Estimated by a model fitted to DFT

monoclinic HfO2 [P21/c], nearest-neighbour pair of C at a site normally held by O and Mo on the Hf sublattice by ML-predicted HSE06 => reaction energy gain for C_O(+4) + Mo_Hf(+2) → C_O–Mo_Hf(+6) -1.07 eV